Estimated by a model fitted to DFT

Q: What does ML-predicted r2SCAN+rVV10 give for fcc Pt (110)/rhombohedral Al2O3 (01-12) (remark: this method failed a lab check: work of separation)?
A: The work of separation is 1.5 J/m².

Q: What does ML-predicted r2SCAN+rVV10 give for cubic AlP (110)/cubic Y2O3 (110)?
A: The work of separation is 2.1 J/m².

Q: What does ML-predicted r2SCAN+rVV10 give for rhombohedral MgTiO3 (01-12)/monoclinic ScAl3N4 (010) [wurtzite (11-20)]?
A: The work of separation is 2.8 J/m².

Q: What does ML-predicted r2SCAN+rVV10 give for cubic ScS (100)/orthorhombic SrZnO2 (100) (remark: this method failed a lab check: work of separation)?
A: The work of separation is 0.8 J/m².

Q: What does ML-predicted r2SCAN+rVV10 give for tetragonal Ir3Si (001)/rosiaite-type PbSb2O6 (10-12) (remark: this method failed a lab check: work of separation)?
A: The work of separation is 2.3 J/m².

Q: What does ML-predicted r2SCAN+rVV10 give for Zn(0001) on CaO(001) (rock salt structure) (remark: this method failed a lab check: a work of adhesion's change between two substrates)?
A: The work of separation is 0.8 J/m².

Task: estimate the ML-predicted r2SCAN+rVV10 result for rhombohedral AgScO2 (01-12)/tetragonal SnO2 (100).
Answer: work of separation 1.3 J/m²

Task: estimate the ML-predicted r2SCAN+rVV10 result for orthorhombic Cu3Ge (100)/cubic RuAl (110).
Answer: work of separation 3.4 J/m²

Q: What does ML-predicted r2SCAN+rVV10 give for hexagonal Sc2O2S (0001)/rhombohedral SbI3 (0001)?
A: The work of separation is 0.3 J/m².

Task: estimate the ML-predicted r2SCAN+rVV10 result for I41/amd Mo2N(001) on I4/mmm Rb2HgO2(001) (remark: this method failed a lab check: work of separation).
Answer: work of separation 0.4 J/m²

Q: What does ML-predicted r2SCAN+rVV10 give for the Fe (110)/Si-terminated RuSi (111) (caesium chloride type) interface (remark: this method has passed no lab check, and failed one on pairs that react)?
A: The work of separation is 3.9 J/m².

Q: What does ML-predicted r2SCAN+rVV10 give for cubic RuAl (110)/cubic AlAs (110) (remark: this method failed a lab check: work of separation)?
A: The work of separation is 2.3 J/m².

Task: estimate the ML-predicted r2SCAN+rVV10 result for tetragonal TaAs (103)/orthorhombic RuB2 (001).
Answer: work of separation 2.7 J/m²

Q: What does ML-predicted r2SCAN+rVV10 give for rock-salt NaI (100)/cubic MgTe2 (100)?
A: The work of separation is 0.2 J/m².

Task: estimate the ML-predicted r2SCAN+rVV10 result for P6/mmm LaCu2(10-10) on Cmcm ZrSi2(001).
Answer: work of separation 3.2 J/m²

Task: estimate the ML-predicted r2SCAN+rVV10 result for CsCl-type YbPd (111)/tetragonal Pt3Ge (101).
Answer: work of separation 3.2 J/m²